Predictions of a model fitted to DFT for possibly hypothetical materials (not calculations)

ML-r²SCAN+rVV10 shifted to the HSE06 gap run on H₂₈C₄₀O₅ (space group Im-3, no. 204) finished: direct-transition absorption coefficient α(589 nm) = 0.0 per μm
ML-DFT (r2SCAN) run on Ti₃NiB₂N (space group Fd-3m, no. 227), neutral missing Ni atom, Ni-rich limit finished: energy of formation with atoms fixed at their unrelaxed positions = 2.89 eV
ML-r²SCAN+rVV10 run on Fe(110) on TaN-ended TaN(0001) (ε-TaN structure) (remark: this method failed a lab check) finished: contact angle = 80 degrees
ML-r²SCAN with spin–orbit coupling run on barium lithium vanadium sulfide BaLiVS₄ (space group P2₁/m, no. 11) finished: r2SCAN E_g w/ SOC = 1.55 eV
ML-DFT (r2SCAN) run on La2ScAu (space group P4/mmm) finished: VLT (10 nm film) = 25.3 %
ML-r²SCAN+rVV10 shifted to the HSE06 gap run on BaSr₃Te₂O₂ (space group Cmcm, no. 63) finished: direct absorption onset at α = 1 μm⁻¹ = 3.04 eV
ML-r²SCAN with HSE06 band edges run on Cs3BN2 (space group P21/c), B vacancy, in the growth that favours it most (remark: further charges may be stable) finished: defect formation energy of the -1 charge state for E_F at the valence band edge = 3.77 eV
ML-DFT (r2SCAN) run on SrAgGa₆ intermetallic (space group P4/mmm, no. 123) finished: ε_2^inter(2 eV) = 22.2